Estimated by a model fitted to DFT

When the triclinic Nb2Se9(010)/monoclinic Ga2O3(100) interface is calculated with ML-r2SCAN+rVV10, the work of separation is 0.28 J/m^2.
We ran ML-r2SCAN+rVV10 on the tetragonal Hf2Ge(112)/rhombohedral La2GeI2(0001) interface (remark: this method failed a lab check: work of separation) and found that its work of separation is 0.59 J/m^2.
We ran ML-r2SCAN+rVV10 on an Au(001)/NiSi(210) stack (remark: this method has passed no lab check, and failed one on pairs that react) and found that its work of separation is 2.69 J/m^2.
When Pm-3m NbRh3(111) on P4/nmm SmSF(001) is calculated with ML-r2SCAN+rVV10 (remark: this method failed a lab check: work of separation), the work of separation is 2.05 J/m^2.
We ran ML-r2SCAN+rVV10 on the tetragonal Ti5Se4(100)/tetragonal HfSiS(001) interface and found that its work of separation is 0.29 J/m^2.
We ran ML-r2SCAN+rVV10 on Cmcm ZrSi(001) on Fm-3m Ir2P(111) and found that its work of separation is 3.93 J/m^2.
We ran ML-r2SCAN+rVV10 on the hexagonal Hf5Ge3(0001)/hexagonal YSi2(10-10) interface and found that its work of separation is 2.93 J/m^2.
When the orthorhombic Ru5Si3(010)/orthorhombic Bi2GeO5(110) interface is calculated with ML-r2SCAN+rVV10 (remark: this method failed a lab check: work of separation), the work of separation is 2 J/m^2.
When Fm-3m Ag(100) on R-3m CuInO2(01-12) is calculated with ML-r2SCAN+rVV10 (remark: this method failed a lab check: work of separation), the work of separation is 1.18 J/m^2.
When the cubic Co(111)/cubic GeTe(110) interface is calculated with ML-r2SCAN+rVV10 (remark: this method failed a lab check: work of separation), the work of separation is 1.9 J/m^2.
We ran ML-r2SCAN+rVV10 on the hexagonal TaS2(0001)/orthorhombic MgB7(001) interface (remark: this method failed a lab check: work of separation) and found that its work of separation is 1.39 J/m^2.
We ran ML-r2SCAN+rVV10 on the tetragonal TiAl3(101)/hexagonal CoSn(0001) interface and found that its work of separation is 3.98 J/m^2.
We ran ML-r2SCAN+rVV10 on RuAl(110) on SiO2(101) (α-cristobalite structure) (remark: this method failed a lab check: a work of adhesion's change between two substrates) and found that its work of separation is 0.38 J/m^2.
We ran ML-r2SCAN+rVV10 on the cubic Nb(111)/cubic SrF2(111) interface (remark: this method failed a lab check: work of separation) and found that its work of separation is 0.87 J/m^2.
We ran ML-r2SCAN+rVV10 on the tetragonal Mo2B(101)/cubic TiRe(110) interface and found that its work of separation is 5.64 J/m^2.
When the cubic LaMg(110)/monoclinic Sb2AsS2(20-1) interface is calculated with ML-r2SCAN+rVV10 (remark: this method failed a lab check: work of separation), the work of separation is 1.57 J/m^2.
When the cubic Fe3Al(110)/tetragonal ZnSnAs2(110) interface is calculated with ML-r2SCAN+rVV10 (remark: this method failed a lab check: work of separation), the work of separation is 2.12 J/m^2.
When the tetragonal SnO(001)/orthorhombic Ba3GeO(010) interface is calculated with ML-r2SCAN+rVV10, the work of separation is 0.48 J/m^2.
When an Ir(111)/Ti5Si3(10−10) stack is calculated with ML-r2SCAN+rVV10 (remark: this method has passed no lab check, and failed one on pairs that react), the work of separation is 5.53 J/m^2.
We ran ML-r2SCAN+rVV10 on Cmcm YSi(111) on Fm-3m Al(111) and found that its work of separation is 1.78 J/m^2.
We ran ML-r2SCAN+rVV10 on the cubic LaSn3(111)/rhombohedral B6P(01-12) interface (remark: this method failed a lab check: work of separation) and found that its work of separation is 2.01 J/m^2.
When the orthorhombic Pt3Ge2(001)/cubic Nb3Pt(111) interface is calculated with ML-r2SCAN+rVV10, the work of separation is 3.85 J/m^2.
When the cubic Ni(110)/cubic ScAl3(100) interface is calculated with ML-r2SCAN+rVV10, the work of separation is 4.33 J/m^2.
We ran ML-r2SCAN+rVV10 on the SnSe(100) [Pnma]/cubic Ag2O(110) interface and found that its work of separation is 1.22 J/m^2.
We ran ML-r2SCAN+rVV10 on the orthorhombic Ti6Ge5(011)/tetragonal Mo2N(100) interface and found that its work of separation is 3.54 J/m^2.
When the hexagonal YSi2(10-11)/rhombohedral Bi3Se4(0001) interface is calculated with ML-r2SCAN+rVV10, the work of separation is 0.78 J/m^2.
We ran ML-r2SCAN+rVV10 on the cubic Fe(100)/cubic Ir2P(111) interface and found that its work of separation is 3.73 J/m^2.
We ran ML-r2SCAN+rVV10 on the trigonal IrGe4(0001)/cubic Be2C(111) interface (remark: this method failed a lab check: work of separation) and found that its work of separation is 1.49 J/m^2.
When the cubic Fe3Si(110)/orthorhombic PdSe2(001) interface is calculated with ML-r2SCAN+rVV10 (remark: this method failed a lab check: work of separation), the work of separation is 1.86 J/m^2.
When the cubic VTc(110)/hexagonal TaB2(10-11) interface is calculated with ML-r2SCAN+rVV10, the work of separation is 4.86 J/m^2.
We ran ML-r2SCAN+rVV10 on CuPd(110) on MoSi-ended Mo3Si(001) (A15 structure) (remark: this method has passed no lab check, and failed one on pairs that react) and found that its work of separation is 3.92 J/m^2.
When the orthorhombic PtGe2(010)/trigonal BaMg2Sb2(10-11) interface is calculated with ML-r2SCAN+rVV10 (remark: this method failed a lab check: work of separation), the work of separation is 0.86 J/m^2.